Surrogate-model predictions

Cu3Ge(001) (Pmmn) covered by Hf3Ge2(111) (P4/mbm); ML-estimated r2SCAN+rVV10; work of separation (WoS) 3.21 J m⁻²
VB2(10-12) (P6/mmm) covered by Ni3Sn4(001) (C2/m); ML-estimated r2SCAN+rVV10; work of separation (WoS) 3.26 J m⁻²
ThSe(100) (Fm-3m) covered by YSi(001) (Cmcm); ML-estimated r2SCAN+rVV10; work of separation (WoS) 1.16 J m⁻²
Pm-3m Cu3Au(100) on Pnma GeSe(100); ML-estimated r2SCAN+rVV10 (remark: this method failed a lab check: work of separation); work of separation (WoS) 1.43 J m⁻²